Crystal; Functional; Remark; n-type barrier height [eV]
YGa on InP(100); ML-r2SCAN with HSE06 band edges; this method failed a lab check; 0.1
ScCu on CdSe(0001); ML-r2SCAN with HSE06 band edges; this method failed a lab check; -0.5
ScPt on GaN(0001); ML-r2SCAN with HSE06 band edges; this method failed a lab check; 1.0
Mg2Er on Si(001), with segregated Ca; ML-r2SCAN with HSE06 band edges; "this method failed a lab check; 4f levels left out"; 0.1
ZrCu5 on diamond(100); ML-r2SCAN with HSE06 band edges; this method failed a lab check; 4.2
TiNi on GaSb(100); ML-r2SCAN with HSE06 band edges; this method failed a lab check; 0.3
La3Sn7 on InAlAs2(110); ML-r2SCAN with HSE06 band edges; this method failed a lab check; 0.5
GdSi2 on O-terminated diamond(111); ML-r2SCAN with HSE06 band edges; "this method failed a lab check; 4f levels left out"; 3.1